Estimated by a model fitted to DFT

cubic VH₂(111)/cubic Rb₂Se(111) interface | ML-r²SCAN+rVV10 (remark: this method failed a lab check: work of separation) | W_sep: 0.3 J/m^2
hexagonal TaB₂(0001)/trigonal Rb₂PtC₂(101̄0) interface | ML-r²SCAN+rVV10 (remark: this method failed a lab check: work of separation) | W_sep: 0.8 J/m^2